These calculated values have been blurred a little, so none is exact

We ran approximate DFT-HSE06 on a Sr–Y defect pair (Sr_La–Y_La) in hexagonal lanthanum oxide and found that its binding energy (positive if they attract) (between neutral defects) is 0.15 eV.

We ran approximate DFT-HSE06 on a vacancy–H defect pair (V_Hf–H_i) in o-hafnium oxide (Pca2_1) and found that its transition level below conduction band (-1/-3) is 4.12 eV.